Estimates for ideal, clean interfaces

a film of DyH2 (110) on KNdS2 (10-14) was studied in ML-predicted r2SCAN+rVV10 (remark: this method failed a lab check: work of separation), where its ideal work of separation (W_sep) equals 0.8 J/m^2.

Within ML-predicted r2SCAN+rVV10, a film of TiB2 (0001) on HfS2 (0001) (remark: this method failed a lab check: work of separation) is found to have an ideal work of separation (W_sep) of 2.6 J/m^2.

a film of A15 W (100) on NiSi3P4 (102) was studied in ML-predicted r2SCAN+rVV10 (remark: this method failed a lab check: work of separation), where its ideal work of separation (W_sep) equals 3.8 J/m^2.

a film of Ta (110) on InP (100) was studied in ML-predicted r2SCAN+rVV10 (remark: this method failed a lab check: work of separation), where its ideal work of separation (W_sep) equals 3.3 J/m^2.

Within ML-predicted r2SCAN+rVV10, a film of TaN (10-10) [P-6m2] on SrHfO3 (010) (remark: this method failed a lab check: work of separation) is found to have an ideal work of separation (W_sep) of 2 J/m^2.

Within ML-predicted r2SCAN+rVV10, a film of ScAlN2 (010) [wurtzite (10-10)] on Ta3N5 (001) is found to have an ideal work of separation (W_sep) of 3.1 J/m^2.

a film of NbO (110) on KHoS2 (10-14) was studied in ML-predicted r2SCAN+rVV10 (remark: this method failed a lab check: work of separation), where its ideal work of separation (W_sep) equals 1.3 J/m^2.

Within ML-predicted r2SCAN+rVV10, a film of TaN (10-11) [P-6m2] on PtSi (101) is found to have an ideal work of separation (W_sep) of 3.7 J/m^2.

Within ML-predicted r2SCAN+rVV10, a film of ZrTe2 (0001) on hexagonal CdS (0001)A (remark: this method failed a lab check: work of separation) is found to have an ideal work of separation (W_sep) of 0.4 J/m^2.

a film of Y6WO12 (11-20) on cubic ZnS (110) was studied in ML-predicted r2SCAN+rVV10, where its ideal work of separation (W_sep) equals 0.6 J/m^2.

Within ML-predicted r2SCAN+rVV10, a film of NbGe2 (10-10) on trigonal SiO2 (01-11) (remark: this method failed a lab check: work of separation) is found to have an ideal work of separation (W_sep) of 1.6 J/m^2.

Within ML-predicted r2SCAN+rVV10, a film of ZrSi2 (010) on Pt (100) is found to have an ideal work of separation (W_sep) of 5.5 J/m^2.

a film of RuO2 (110) on CsCl (110) was studied in ML-predicted r2SCAN+rVV10 (remark: this method failed a lab check: work of separation), where its ideal work of separation (W_sep) equals 0.7 J/m^2.

Within ML-predicted r2SCAN+rVV10, a film of PaAs2 (001) on Al (100) is found to have an ideal work of separation (W_sep) of 1.3 J/m^2.

Within ML-predicted r2SCAN+rVV10, P63/mmc Tm(0001) on Pnma SrCaGe(001) (remark: this method failed a lab check: work of separation) is found to have an ideal work of separation (W_sep) of 1.5 J/m^2.

Within ML-predicted r2SCAN+rVV10, a film of Nb5Se4 (110) on PdTe2 (0001) is found to have an ideal work of separation (W_sep) of 0.7 J/m^2.

a Zn (0001)/γ-LiAlO2-type LiAlO2 (100) stack was studied in ML-predicted r2SCAN+rVV10 (remark: this method failed a lab check: a work of adhesion's change between two substrates), where its separation work equals 0.4 J/m^2.

Within ML-predicted r2SCAN+rVV10, a film of Ni3Si (100) on La2Pd2O5 (100) (remark: this method failed a lab check: work of separation) is found to have an ideal work of separation (W_sep) of 1.6 J/m^2.

Within ML-predicted r2SCAN+rVV10, a film of ScPd3 (110) on ZrAl3 (101) is found to have an ideal work of separation (W_sep) of 4.1 J/m^2.

a film of ZnGa2O4 (110) on NiFe2O4 (100) [spinel (110)] was studied in ML-predicted r2SCAN+rVV10, where its ideal work of separation (W_sep) equals 4.2 J/m^2.

Within ML-predicted r2SCAN+rVV10, a film of HfPdSn (110) on MgH2 (110) is found to have an ideal work of separation (W_sep) of 1.6 J/m^2.

a film of AlGaN2 (100) [wurtzite (11-20)] on CdF2 (111) was studied in ML-predicted r2SCAN+rVV10, where its ideal work of separation (W_sep) equals 2.1 J/m^2.

a film of TiSi2 (001) [Cmcm] on Ta3Al2C (100) was studied in ML-predicted r2SCAN+rVV10, where its ideal work of separation (W_sep) equals 3.5 J/m^2.

P-6m2 NbN(10-10) on F-43m TiPtGe(100) was studied in ML-predicted r2SCAN+rVV10 (remark: this method failed a lab check: work of separation), where its ideal work of separation (W_sep) equals 2.3 J/m^2.